Estimates, from a fitted model

# ML-estimated volume per atom V₀ [Å³]; ML-estimated heat of formation [eV atom⁻¹]; ML-estimated hardness [HV]; ML-estimated highest zone-center phonon frequency [cm⁻¹]
Eu₅Br₉F₂: 27.7, -2.72, 115, 217
NaAl₀.₆Ga₀.₄O₂: 12.66, -2.64, 523, 801
CsTi1.38S0.62O6: 15.31, -2.53, 468, 1161
Li3SnF7: 11.02, -2.99, 174, 650
AgTlZrSe₃: 25.0, -0.90, 126, 221
Ag₄LaSi₃: 18.65, -0.25, 423, 348
Sn₆CoI₁₂: 36.9, -0.45, 75, 158
CeInS3: 23.0, -1.59, 279, 327